Neural-network predictions for known or invented materials:

* amorphous 25.7Al2O3·42.1SiO2·26.3SrO·5.9Y2O3: ML-DFT-r2SCAN (remark: a learned potential made the glass) formation energy -3.20 eV/atom
* H-phase Ti2AlN(0001)/orthorhombic SrGd2O4(001) contact: ML-r2SCAN+rVV10 with HSE06 band edges (remark: this method failed a lab check; 4f levels left out) electron barrier 0.94 eV
* amorphous 48SiO2·33MgO·19TiO2: ML-DFT-HSE06 (remark: a learned potential made the glass) predicted gap with tail states 4.49 eV
* tetragonal strontium titanium oxide Sr2TiO4 (#139): ML-PBE0 predicted band gap 4.32 eV
* hexagonal Zr3Ti3Cd4Se8O8 (#186): ML-DFT-HSE06 predicted band gap 1.36 eV
* orthorhombic strontium magnesium scandium sulfide Sr3MgSc8S16 (#33): ML-DFT-r2SCAN electronic permittivity 6.53
* AgAl2SbSe2 (I-4m2), Ag on Al's site, in the growth that favours it most: ML-r2SCAN+rVV10 with HSE06 band edges (remark: further charges may be stable) formation energy with Fermi level in mid gap 1.50 eV
* monoclinic LiBiP2O7 (#4): ML-DFT-HSE06 predicted band gap 5.84 eV
* orthorhombic cesium nickel bismuth oxide Cs2NiBiO6 (#49): ML-DFT-HSE06 predicted band gap 2.39 eV
* hexagonal manganese palladium germanide MnPdGe (#189), (11-21) slab: ML-DFT-r2SCAN work function 4.53 eV
* face-centered cubic Pt, dilute Fe impurity: ML-DFT-r2SCAN heat of solution from its element -1.36 eV
* Fm-3m ZrC(100) on F-43m BP(110): ML-r2SCAN+rVV10 with HSE06 band edges (remark: this method failed a lab check) electron barrier 1.13 eV
* bilayer ZrTe2Se: ML-r2SCAN+rVV10 (remark: this method failed a lab check) work of separation 0.348 J/m²
* Fm-3m Au(110) on I4/mmm CsAuCl3(112): ML-r2SCAN+rVV10 with HSE06 band edges (remark: this method failed a lab check) electron barrier 0.07 eV
* rhombohedral SiC (#160), B substitutional on C (B_C): ML-r2SCAN with HSE06 band edges (remark: further charges may be stable) transition level above valence band (0/-1) 0.92 eV
* NbCr2 on Si(111), with segregated Cl: ML-DFT-r2SCAN interface energy 0.20 J/m²